crystal  space group  system  theory  result
Ba$_3$PdAu  R-3m, no. 166  (10-14) facet  ML-RPBE  adsorption energy of CO by RPBE -0.67 eV
VRu  Cmmm, no. 65  (110) facet  an ML model of the study of adsorption in HSE06 (starting from r²SCAN's structures)  adsorption energy of CO by HSE06 -2.17 eV
C$_{20}$H$_{22}$Mo$_2$N$_2$O$_8$  P-1, no. 2  (10-1) facet  an ML model of the study of adsorption in HSE06 (starting from r²SCAN's structures)  adsorption energy of CO by HSE06 -0.18 eV
La$_4$GaAl  C2/m, no. 12  (20-1) facet  an ML model of the study of adsorption in HSE06+D4 (starting from r²SCAN's structures)  adsorption energy of S by HSE06+D4 -3.56 eV